Learned estimates of DFT results for possibly hypothetical materials (not first-principles results):

Compound & Space group & System & Method & Remark & Result \\
\hline
intermetallic LaYNi$_{2}$ & R3m, No. 160 & - & ML-r2SCAN+rVV10 & - & cohesive energy of the solid 4.9 eV per atom \\
intermetallic Hg$_{5}$Ga$_{2}$ & P$\bar{1}$, No. 2 & - & ML-r²SCAN & - & elastic stiffness constant C$_{13}$ 38 GPa \\
rubidium cadmium arsenide RbCdAs & P6$_{3}$/mmc, No. 194 & - & ML-r²SCAN & - & band strength A of the most intense IR absorption 315 km/mol \\
CaBi2O4 & Pnma & neutral Bi vacancy, Bi-rich & ML-r²SCAN & - & change in net magnetic moment 1.0 μB \\
Cr$_{2}$ZrGe$_{4}$O$_{12}$ & P4/nbm, No. 125 & - & ML-r2SCAN+U & - & separation of the two highest valence bands in the VBM spin channel 0.00 eV \\
intermetallic HfTiMg & I4mm, No. 107 & - & ML-r²SCAN & - & imaginary part of the dielectric constant due to interband transitions at 1.25 eV 34 \\
magnesium molybdenum nitride Mg$_{3}$MoN$_{4}$ & Pmn2$_{1}$, No. 31 & - & ML-r²SCAN & - & max. e31,f (clamped film) 1.3 C/m2 \\
TiSi(110) (FeB type)–Hf(0001) interface & - & - & ML-r2SCAN+rVV10 & this method failed a lab check & θ$_{c}$ 52 degrees \\